Surrogate-model predictions

crystal & method & remark & work of separation [J/m²] \\
\hline
Im-3m W(110) on top of Fm-3m CoO(100) & ML-estimated r2SCAN+rVV10 & this method failed a lab check: work of separation & 1.4 \\
Pnma Ni2Ge(001) on top of I41/amd Sn(101) & ML-estimated r2SCAN+rVV10 & - & 3 \\
Pm-3m PrMg(111) on top of Fm-3m Pd(111) & ML-estimated r2SCAN+rVV10 & - & 3.9 \\
I4/m Hf5Te4(110) on top of Pnnm Pd2B(101) & ML-estimated r2SCAN+rVV10 & - & 1.9 \\